Surrogate-model predictions

| crystal | functional | remark | ideal work of separation (W_sep) [J/m^2] |
|---|---|---|---|
| NaTl-type LiGa (110)/half-Heusler NbFeSb (110) interface | ML-predicted r2SCAN+rVV10 | this method failed a lab check: work of separation | 2.7 |
| Pm-3m LaSn3(111) on P63/mmc WS2(0001) | ML-predicted r2SCAN+rVV10 | this method failed a lab check: work of separation | 0.5 |